At the ML-HSE06 on a learned potential's paths level, vacancy-mediated Bi self-diffusion in Bi$_4$MgO$_9$ in P2/c (ion charge: 3, path: the easiest) shows an activation barrier for hopping of 1.8 eV.
According to ML-r2SCAN on a learned potential's paths, vacancy-mediated Fe self-diffusion in LaFeGe in I4/mmm (path: the easiest) has an activation barrier for hopping of 1.1 eV.
According to ML-r2SCAN on a learned potential's paths, Al diffusing interstitially in TmMgAl$_6$Si in Cmcm (path: the easiest) has an activation barrier for hopping of 0.3 eV.
At the ML-r2SCAN on a learned potential's paths level, Ag diffusing interstitially in AgAsO$_2$ in R-3m (ion charge: 1, path: the easiest) shows an activation barrier for hopping of 0.1 eV.
At the ML-r2SCAN on a learned potential's paths level, vacancy-mediated C self-diffusion in CSb$_3$ in Pmma (path: the easiest) shows an activation barrier for hopping of 1.8 eV.
According to ML-r2SCAN on a learned potential's paths, Al migration by the vacancy mechanism in TaAl3 in I4/mmm (path: the easiest) has an activation barrier for hopping of 1.2 eV.
According to ML-r2SCAN on a learned potential's paths, Ca migration by the vacancy mechanism in K4Ca(CN2)3 in Im-3m (charge: 2, path: the easiest) has an activation barrier for hopping of 2.0 eV.
According to ML-HSE06 on a learned potential's paths, vacancy-mediated Fe self-diffusion in BaFe$_2$GeSe$_6$ in P2$_1$2$_1$2 (ion charge: 1, path: the easiest) has an activation barrier for hopping of 0.9 eV.